Learned estimates of DFT results for real and hypothetical materials (not calculations):

ML-r2SCAN with HSE06 band edges predicts that a Li-on-Zn substitution in schafarzikite-type zinc antimonite (in the growth that favours it most) (remark: further charges may be stable) has a ΔE<sub>f</sub>(q = +2) with the Fermi energy at the VBM of 0.91 eV. ML-DFT (r2SCAN) predicts that Zr<sub>3</sub>Zn<sub>2</sub>In<sub>2</sub> (Cmmm) has a root mean square (RMS) electron velocity on the Fermi surface of 3.23 ×10⁵ m/s.